Estimated by a model fitted to DFT

## 4H-SiC in P63mc, Zn substituting for Si adjacent to Ge occupying one Si site
surrogate HSE06 results
remark: shallow levels aren't counted
CBM-referenced depth of ε(+1/0): 3.12 eV